Every entry in this file is a machine-learned estimate of what the listed functional would return, not a calculated or measured result. Some random noise has been added.

Next is a vacancy of N next to Sn on Si's site in beta-Si3N4 (P63/m), where ML-predicted hybrid DFT (HSE06) puts the E_b (neutral defects, isolated defects minus complex) at 2.6 eV.
Modelling the O_As–Cu_i complex in GaAs with ML-predicted hybrid DFT (HSE06), one finds that the pair binding energy (neutral defects, positive = bound) is 0.41 eV.
The ML-predicted hybrid DFT (HSE06) data give the pair binding energy for neutral defects (energy released on pairing) for La on Al's site next to interstitial Mn in theta-Al2O3 (C2/m) as 0.7 eV.
Evaluating the association energy (energy released on pairing) for neutral defects for a complex of a B-on-Mo substitution and a Ru-on-Mo substitution in 2H-molybdenum disulfide (P6_3/mmc, #194) with ML-predicted hybrid DFT (HSE06) gives about 0.6 eV.
